| Compound | Symmetry | System | Theory | Energy separation between the deepest defect level and the nearest band edge [eV] |
|---|---|---|---|---|
| Cu3Ga2VO6 | P63/mcm | Cu on O's site | ML-r2SCAN, against HSE06's band edges | 0.84 |
| orthorhombic ordered Ga0.5Sc0.5N | No. 33 | Ge_{N} defect | ML-r2SCAN, against HSE06's band edges | 1.86 |
| monoclinic Cs3GdO3 | No. 12 | N_{O} defect | ML-r2SCAN+rVV10, against HSE06's band edges | 1.27 |
| monoclinic ZrNb2O7 | No. 15 | B_{i} defect | ML-r2SCAN, against HSE06's band edges | 0.71 |
| orthorhombic Ag2GeTe2Se | No. 36 | H_{i} defect | ML-r2SCAN+rVV10, against HSE06's band edges | 0.191 |
| orthorhombic Si2Se | No. 63 | Br_{i} defect | ML-r2SCAN+rVV10, against HSE06's band edges | 0.206 |
| monoclinic ordered Sc0.125Al0.875N | No. 8 | Li_{i} defect | ML-r2SCAN, against HSE06's band edges | 0.70 |
| Ra4GeSiS8 | Pmc21 | Cu on Ra's site | ML-r2SCAN+rVV10, against HSE06's band edges | 1.22 |